Estimates, from a fitted model

ML-estimated bulk modulus [GPa]
SmGaO$_3$ is 185
AlMnO$_2$ is 177
Ba1 F3 K1 is 40.1
ZnH$_4$SO$_6$ is 39.4
lanthanum gadolinium oxide (LaGdO$_3$) is 135
Ce$_{0.6}$Pr$_{0.4}$ is 24.1
PtGa$_4$ (Ccce, #68) is 101
Al$_2$WO$_6$ is 232